ML-r2SCAN+U predicts that MnBaP$_2$O$_7$ [P$\bar{1}$, no. 2] has a formation enthalpy of -2.81 eV atom⁻¹. ML-r2SCAN+rVV10 predicts that CoFeMoTaSi$_2$ [Pmn2$_1$, no. 31] has a formation enthalpy of -0.48 eV atom⁻¹. ML-DFT (r2SCAN) predicts that Ga$_2$Ni$_9$Ge [P4/mmm, no. 123] has a formation enthalpy of -0.26 eV atom⁻¹. ML-DFT (r2SCAN) gives BaAu3Zn2 [P6/mmm] a formation enthalpy of -0.50 eV atom⁻¹. ML-DFT (r2SCAN) gives In$_2$La$_6$C$_5$ [P6$_3$/mmc, no. 194] a formation enthalpy of -0.36 eV atom⁻¹. ML-r2SCAN+U gives Cr$_2$Ca$_2$OF$_7$ [F$\bar{4}$3m, no. 216] a formation enthalpy of -3.38 eV atom⁻¹. ML-r2SCAN+rVV10 predicts that Ga$_2$BeS$_4$ [I4, no. 79] has a formation enthalpy of -0.91 eV atom⁻¹. ML-r2SCAN+rVV10 predicts that La6GaAs5 [C2/m] has a formation enthalpy of -1.60 eV atom⁻¹.